Surrogate-model predictions

Compound  Method  Remark  Result
Fd-3m YNi2(111) on R-3m Ti8C5(01-12)  ML-estimated r²SCAN+rVV10  -  ideal work of separation (W_sep) 2.7 J m-2
GaAs(100) with an ErSb(100) overlayer  ML-estimated r²SCAN+rVV10  this method failed a lab check: work of separation  ideal work of separation (W_sep) 0.9 J m-2
Ti₂O(0001) with a NiTe₂(0001) overlayer  ML-estimated r²SCAN+rVV10  -  ideal work of separation (W_sep) 2.7 J m-2
P-6m2 MoP(10-11) on I4/mmm SrGa4(101)  ML-estimated r²SCAN+rVV10  -  ideal work of separation (W_sep) 2.8 J m-2
CdP₂(110) with a TiO(001) overlayer  ML-estimated r²SCAN+rVV10  this method failed a lab check: work of separation  ideal work of separation (W_sep) 1.6 J m-2
I41/amd Sn(101) on Pm-3m TmMg(100)  ML-estimated r²SCAN+rVV10  -  ideal work of separation (W_sep) 2.5 J m-2
Ca(100) with a LaCuO₃(01-12) overlayer  ML-estimated r²SCAN+rVV10  -  ideal work of separation (W_sep) 5.4 J m-2
BaWO₄(112) with a Cu₂ZnSnS₄(001) overlayer  ML-estimated r²SCAN+rVV10  -  ideal work of separation (W_sep) 0.8 J m-2
Al(111) with a Zr₅Ge₃(10-10) overlayer  ML-estimated r²SCAN+rVV10  -  ideal work of separation (W_sep) 3.2 J m-2
TiN(001) on a HfSiO₄(101) (zircon type) substrate  ML-estimated r²SCAN+rVV10  this method failed a lab check: a work of adhesion's change between two substrates  separation work 1.3 J m-2
YSb(100) with a CuTe(001) overlayer  ML-estimated r²SCAN+rVV10  -  ideal work of separation (W_sep) 0.4 J m-2
ZnSnF₆(01-12) with a hexagonal YSi₂(11-20) overlayer  ML-estimated r²SCAN+rVV10  this method failed a lab check: work of separation  ideal work of separation (W_sep) 0.7 J m-2